Machine-learning estimates, not calculations

Crystal	Functional	Remark	Interfacial work of separation [J/m²]
LaMg$_{3}$ (110)/Cu (110) interface	ML-r²SCAN+rVV10	-	2.5
MoC (10$\bar{1}$1)/ZnSe (110) interface	ML-r²SCAN+rVV10	this method failed a lab check: work of separation	1.54
Be(0001) on PtCoO2(11−20) (delafossite structure)	ML-r²SCAN+rVV10	this method has passed no lab check, and failed one on pairs that react	3.11
Ti$_{2}$N (210)/DyH$_{2}$ (111) interface	ML-r²SCAN+rVV10	-	1.96
BaMoO$_{3}$ (111)/YNi$_{2}$ (111) interface	ML-r²SCAN+rVV10	-	2.64
Ta$_{5}$N$_{6}$ (0001)/Sb (0001) interface	ML-r²SCAN+rVV10	-	1.71
R-3m RbNdO2(10-14) on Fm-3m PbSe(110)	ML-r²SCAN+rVV10	-	0.58
Mo$_{3}$Ga (100)/TiSi$_{2}$ (010) [Cmcm] interface	ML-r²SCAN+rVV10	-	4.77
PdTe (10$\bar{1}$0)/AlAs (100) interface	ML-r²SCAN+rVV10	this method failed a lab check: work of separation	1.52
CuSe$_{2}$ (010)/NbSb$_{2}$ (20$\bar{1}$) interface	ML-r²SCAN+rVV10	-	0.72
Fm-3m TiC(100) on P63/mmc Be(0001)	ML-r²SCAN+rVV10	-	2.54
Li (110)/ScVO$_{4}$ (110) interface	ML-r²SCAN+rVV10	this method failed a lab check: work of separation	1.7
ScPt (110)/HfC (100) interface	ML-r²SCAN+rVV10	-	2.37
I41md NbAs(001) on Pa-3 MgTe2(100)	ML-r²SCAN+rVV10	this method failed a lab check: work of separation	1.98
MgCu$_{2}$ (100)/BaSe (100) interface	ML-r²SCAN+rVV10	this method failed a lab check: work of separation	1.17
Pt$_{2}$Ge (11$\bar{2}$1)/Ba$_{3}$V$_{2}$O$_{8}$ (0001) interface	ML-r²SCAN+rVV10	this method failed a lab check: work of separation	0.73